Estimates for ideal, clean interfaces

According to ML-predicted r²SCAN+rVV10, Pb(111)/lithiophosphate-structured Li3PO4(110) (remark: this method failed a lab check: a work of adhesion's change between two substrates) has a work of separation of 0.3 J/m². At the ML-predicted r²SCAN+rVV10 level, Fm-3m TiN(100) on Pm-3m SrMnO3(110) (remark: this method failed a lab check: work of separation) shows a work of separation of 2.1 J/m². According to ML-predicted r²SCAN+rVV10, Ni3P(100)/Ag(100) has a work of separation of 2.3 J/m². According to ML-predicted r²SCAN+rVV10, Nb2Se3(10-1)/Sr2Nb2O7(010) (remark: this method failed a lab check: work of separation) has a work of separation of 0.3 J/m². According to ML-predicted r²SCAN+rVV10, MoSe2(0001)/CsAgO(100) has a work of separation of 0.2 J/m². According to ML-predicted r²SCAN+rVV10, Co(0001)/orthorhombic perovskite-structured LaInO3(100) (remark: this method failed a lab check: a work of adhesion's change between two substrates) has a work of separation of 1.9 J/m². According to ML-predicted r²SCAN+rVV10, F-43m InP(100) on Pnma Sb2Se3(100) has a work of separation of 0.4 J/m². According to ML-predicted r²SCAN+rVV10, ScTe(10-10)/Sc5Ge3(0001) has a work of separation of 1.1 J/m². According to ML-predicted r²SCAN+rVV10, Ba3GeO(010)/Sr4As2O(001) has a work of separation of 0.7 J/m². At the ML-predicted r²SCAN+rVV10 level, TiAl3(112)/YCu5(10-10) shows a work of separation of 2.7 J/m². According to ML-predicted r²SCAN+rVV10, R-3m Bi3Se4(0001) on Pa-3 RuTe2(111) (remark: this method failed a lab check: work of separation) has a work of separation of 1 J/m². At the ML-predicted r²SCAN+rVV10 level, Fm-3m HfN(100) on P63/mmc Dy(10-11) shows a work of separation of 2.4 J/m². According to ML-predicted r²SCAN+rVV10, Immm V3B4(001) on Pm-3m LaAlO3(110) (remark: this method failed a lab check: work of separation) has a work of separation of 2.2 J/m². At the ML-predicted r²SCAN+rVV10 level, Ti2AlN(10-10)/orthorhombic BaTiO3(100) (remark: this method failed a lab check: work of separation) shows a work of separation of 1.7 J/m². According to ML-predicted r²SCAN+rVV10, Fe(110)/orthorhombic perovskite-structured LaInO3(010) (remark: this method failed a lab check: a work of adhesion's change between two substrates) has a work of separation of 2.4 J/m². According to ML-predicted r²SCAN+rVV10, Co(0001) on Ca-ended CaTiO3(010) (orthorhombic perovskite structure) (remark: this method failed a lab check: a work of adhesion's change between two substrates) has a work of separation of 1.2 J/m². At the ML-predicted r²SCAN+rVV10 level, BaPd(010)/SnO2(101) (remark: this method failed a lab check: work of separation) shows a work of separation of 1.6 J/m². According to ML-predicted r²SCAN+rVV10, In4Se3(100)/K2PtS2(001) has a work of separation of 0.4 J/m². According to ML-predicted r²SCAN+rVV10, Fm-3m LiF(100) on R-3m CuGaO2(01-12) has a work of separation of 0.4 J/m². At the ML-predicted r²SCAN+rVV10 level, I4/m Nb4N5(100) on P63/mmc SrAgP(10-10) (remark: this method failed a lab check: work of separation) shows a work of separation of 1.1 J/m². At the ML-predicted r²SCAN+rVV10 level, C2/m Nb2Se(100) on P3121 Se(10-10) (remark: this method failed a lab check: work of separation) shows a work of separation of 1.6 J/m². At the ML-predicted r²SCAN+rVV10 level, Mo2GaC(0001)/cubic TaN(100) shows a work of separation of 4.2 J/m². At the ML-predicted r²SCAN+rVV10 level, TiAl(101)/lithiophosphate-structured Li3PO4(010) (remark: this method failed a lab check: a work of adhesion's change between two substrates) shows a work of separation of 0.9 J/m². According to ML-predicted r²SCAN+rVV10, LiTl(110)/Fe(100) has a work of separation of 2.6 J/m². At the ML-predicted r²SCAN+rVV10 level, Fm-3m HfN(100) on Fm-3m NaBr(100) (remark: this method failed a lab check: work of separation) shows a work of separation of 0.5 J/m². According to ML-predicted r²SCAN+rVV10, Sn(100)/ScNiSb(110) (remark: this method failed a lab check: work of separation) has a work of separation of 1.5 J/m². At the ML-predicted r²SCAN+rVV10 level, YSi(010)/GaP(111)B (remark: this method failed a lab check: work of separation) shows a work of separation of 2 J/m². According to ML-predicted r²SCAN+rVV10, CuS2(110)/ScPt3(100) has a work of separation of 2.9 J/m². At the ML-predicted r²SCAN+rVV10 level, LuNiSb(100)/CaS(100) shows a work of separation of 0.8 J/m². According to ML-predicted r²SCAN+rVV10, In(001)/Cu3Sn(100) has a work of separation of 1.4 J/m². According to ML-predicted r²SCAN+rVV10, P63/mmc V2AlC(10-10) on Fm-3m InTe(100) has a work of separation of 1.1 J/m². According to ML-predicted r²SCAN+rVV10, R-3m Sb2Te3(0001) on Fm-3m K2PdCl6(111) has a work of separation of 0.2 J/m².